Neural-network predictions for real and hypothetical materials

[ML-r2SCAN+rVV10] Cs3ScO3 (space group R-3): predicted band gap E_g = 2.8 eV